formula & symmetry & theory & electron effective mass [electron masses] \\
\hline
RbCeS4 & P4/nbm & ML-r2SCAN+rVV10 & 4.0 \\
Zn3SbI3 & Pm & ML-r2SCAN+rVV10 & 0.230 \\
AgBiAs2O7 & P21/c & ML-r2SCAN & 0.77 \\
CdPuCl6 & Fm-3m & ML-r2SCAN & 11.4 \\